Estimates, from a fitted model

# ML-estimated band gap [eV]; ML-estimated total thermal conductivity [W/(cm K)]
BaZn₂P₁.₈Ta₀.₂: 0.68 0.0161
Ca₂ZnS₃: 3.54 0.0251
Sr₀.₆₅₆₆Ba₀.₀₁₃₄Se₂: 1.59 0.0100
NaScSe2S6: 2.01 0.0127
K₂NbAgTe₄ [Fddd]: 1.42 0.0073
K2Mg3(SnS4)2: 2.75 0.0145
NaTb₂CuTe₄: 1.09 0.0105
Sn₂.₉₄O₀.₀₆N₄: 1.74 0.276
Be₂GeSe₄: 2.09 0.054
K₂.₇Rb₀.₃ScMo₃O₁₂: 3.61 0.0154
Rb2NaLaBr6: 5.21 0.0057
Cs₀.₀₈K₀.₉₂BiP₂S₆: 2.32 0.0084
NaTl₃TiTe₄: 1.01 0.00357
CeAsS₀.₂O₃.₈: 3.09 0.0237
Nd₀.₅La₀.₅Pb₆BrO₇: 2.57 0.0086
C₃Ag₇.₉₂Na₀.₀₈O₂N₄: 2.36 0.0088